# Learned estimates of DFT results for known or invented materials

We ran ML-r²SCAN+rVV10 on (Al2O3)0.527(TiO2)0.397(SiO2)0.076 glass (remark: a learned potential made the glass) and found that its formation energy E_f is -3.23 eV per atom.
We ran ML-r²SCAN with HSE06 band edges on GdSi2 on β-Ga2O3(001) (remark: this method failed a lab check; 4f levels left out) and found that its Schottky barrier height for electrons is 0.02 eV.